Values estimated by a neural network for materials that may not exist (not calculations)

trigonal Pr₂O₂Se(0001) with a B1 HoAs(100) overlayer | ML-r2SCAN+rVV10 with HSE06 band edges (remark: this method failed a lab check; 4f levels left out) | n-type Schottky barrier 1.24 eV